Estimated by a model fitted to DFT

Q: What does ML-HSE06 give for the Ba_Zr substitutional defect paired with a single As atom replacing Zr at nearest-neighbour distance in m-ZrO2 (remark: shallow levels aren't counted)?
A: The location of ε(+1/-1) above the valence band edge is 1.55 eV.